Approximate values: calculated results with some random noise added.

Entry for an In2Se3-tet/ZnPS3 van der Waals heterostructure (remark: this method failed a lab check: barrier for holes): approximate r²SCAN+rVV10 with HSE06 band edges hole barrier from the lower sheet into the upper = about -1.7 eV.
In the approximate r²SCAN+rVV10 with HSE06 band edges description of a HfS3/SnS van der Waals heterostructure (remark: this method failed a lab check: barrier for holes), the hole barrier from the lower sheet into the upper is about 1.6 eV.
What does approximate r²SCAN+rVV10 with HSE06 band edges give for the hole barrier from the lower sheet into the upper of a PtTeSe/phosphorene van der Waals heterostructure (remark: this method failed a lab check: barrier for holes)? -0.21 eV.
This section concerns a PtSeS/MoSeTe van der Waals heterostructure (remark: this method failed a lab check: barrier for holes), whose hole barrier from the lower sheet into the upper in approximate r²SCAN+rVV10 with HSE06 band edges is 1.4 eV.
Estimated hole barrier from the lower sheet into the upper for a MgPSe3/WSi2N4 van der Waals heterostructure (remark: this method failed a lab check: barrier for holes) (approximate r²SCAN+rVV10 with HSE06 band edges): 0.80 eV.
If approximate r²SCAN+rVV10 with HSE06 band edges is used for MoSTe on GaSe (remark: this method failed a lab check: barrier for holes), the resulting hole barrier from the lower sheet into the upper is -1.67 eV.
Density functional theory with approximate r²SCAN+rVV10 with HSE06 band edges puts the hole barrier from the lower sheet into the upper for a CdPSe3/MoSe2 van der Waals heterostructure (remark: this method failed a lab check: barrier for holes) at 0.87 eV.
Modelling a phosphorene/PtSe2 van der Waals heterostructure (remark: this method failed a lab check: barrier for holes) with approximate r²SCAN+rVV10 with HSE06 band edges, one finds that the hole barrier from the lower sheet into the upper is -0.54 eV.
Next is a W0.75Mo0.25S2/WTe2 van der Waals heterostructure (remark: this method failed a lab check: barrier for holes), where approximate r²SCAN+rVV10 with HSE06 band edges puts the hole barrier from the lower sheet into the upper at about 1.1 eV.
The approximate r²SCAN+rVV10 with HSE06 band edges hole barrier from the lower sheet into the upper for ZrSSe on ZrSe2 (remark: this method failed a lab check: barrier for holes) is 0.43 eV.
When a WSSe/W0.75Mo0.25S2 van der Waals heterostructure (remark: this method failed a lab check: barrier for holes) is treated with approximate r²SCAN+rVV10 with HSE06 band edges, the hole barrier from the lower sheet into the upper is -0.92 eV.
The approximate r²SCAN+rVV10 with HSE06 band edges functional places the hole barrier from the lower sheet into the upper for arsenene on ZrNI (remark: this method failed a lab check: barrier for holes) at 0.36 eV.
Applied to an InSe/CdI2 van der Waals heterostructure (remark: this method failed a lab check: barrier for holes), approximate r²SCAN+rVV10 with HSE06 band edges gives the hole barrier from the lower sheet into the upper as about -0.1 eV.
In the approximate r²SCAN+rVV10 with HSE06 band edges description of GaGeTe on BiI3 (remark: this method failed a lab check: barrier for holes), the hole barrier from the lower sheet into the upper is about -1.71 eV.
With approximate r²SCAN+rVV10 with HSE06 band edges, the hole barrier from the lower sheet into the upper for an YOBr/GaTe van der Waals heterostructure (remark: this method failed a lab check: barrier for holes) is about 2.21 eV.
With exchange and correlation described by approximate r²SCAN+rVV10 with HSE06 band edges, the hole barrier from the lower sheet into the upper for a BN/HfSeS van der Waals heterostructure (remark: this method failed a lab check: barrier for holes) is 0.02 eV.
Note that the approximate r²SCAN+rVV10 with HSE06 band edges hole barrier from the lower sheet into the upper for an InSe/WSeS van der Waals heterostructure (remark: this method failed a lab check: barrier for holes) is 0.61 eV.
This section concerns a PtTe2/W0.5Mo0.5Se2 van der Waals heterostructure (remark: this method failed a lab check: barrier for holes), whose hole barrier from the lower sheet into the upper in approximate r²SCAN+rVV10 with HSE06 band edges is about -0.58 eV.
